Calculated results with some random noise added

approximate hybrid DFT (HSE06) gives the Ge–S complex (Ge$_\text{C}$–S$_\text{C}$) in cubic diamond (carbon) a (2+/1+) level relative to the valence band maximum of 1.79 eV.
approximate hybrid DFT (HSE06) predicts that the C–F complex (C$_\text{O}$–F$_\text{O}$) in ordered Hf$_{0.5}$Zr$_{0.5}$O$_2$ (space group Pc) (long-range-ordered alloy) has a (2-/3-) level relative to the valence band maximum of 5.24 eV.
approximate hybrid DFT (HSE06) predicts that the Mg–H complex (Mg$_\text{Al}$–H$_\text{i}$) in rhombohedral perovskite lanthanum aluminate has a (0/2-) level relative to the valence band maximum of 4.52 eV.
approximate hybrid DFT (HSE06) gives the B–vacancy complex (B$_\text{Al}$–Vac$_\text{Al}$) in 2H-aluminum nitride (remark: B_Al–v_Al can rearrange into a lower defect) a (1-/2-) level relative to the valence band maximum of 2.44 eV.
approximate hybrid DFT (HSE06) predicts that the Al–vacancy complex (Al$_\text{Ga}$–Vac$_\text{Ga}$) in beta-gallium oxide (remark: Al_Ga–v_Ga(+1) can rearrange into a lower defect; Al_Ga–v_Ga can rearrange into a lower defect) has a (1+/0) level relative to the valence band maximum of 0.69 eV.
approximate hybrid DFT (HSE06) predicts that C on O's site next to F on O's site in monoclinic HfO2 (space group P21/c) has a (4+/2+) level relative to the valence band maximum of 2.88 eV.
approximate hybrid DFT (HSE06) gives the S–vacancy complex (S$_\text{As}$–Vac$_\text{Ga}$) in zincblende gallium arsenide (space group F$\bar{4}$3m) a (0/1-) level relative to the valence band maximum of 0.81 eV.
approximate hybrid DFT (HSE06) predicts that the O–Y complex (O$_\text{F}$–Y$_\text{Ca}$) in calcium fluoride (CaF$_2$) (space group Fm$\bar{3}$m) has a (1+/0) level relative to the valence band maximum of 2.97 eV.